Estimated by a model fitted to DFT

{"compound": "alpha-Al2O3", "space_group": "R-3c", "system": "Ca on Al's site next to interstitial F", "method": "ML-HSE06", "remark": "shallow levels aren't counted", "E(+2/+1) - E_VBM [eV]": 0.26}
{"compound": "baddeleyite-type hafnia", "system": "substitutional Mg on the Hf site adjacent to Fe in an interstitial position", "method": "ML-estimated HSE06", "complex binding energy for (Mg_Hf–Fe_i)⁺² from Mg_Hf⁻¹ + Fe_i⁺³ (positive means attraction) [eV]": 2.79}
{"compound": "bixbyite indium(III) oxide", "system": "substitutional P on the In site adjacent to substitutional Sn on the In site", "method": "ML-estimated HSE06", "complex binding energy for (P_In–Sn_In)⁺³ from P_In⁺² + Sn_In⁺¹ (positive means attraction) [eV]": -0.4}
{"compound": "wurtzite beryllia", "space_group": "No. 186", "system": "substitutional N on the O site adjacent to substitutional Te on the O site", "method": "ML-predicted HSE06", "complex binding energy for (N_O–Te_O)⁻¹ from N_O⁻¹ + Te_O⁰ (positive means attraction) [eV]": 0.16}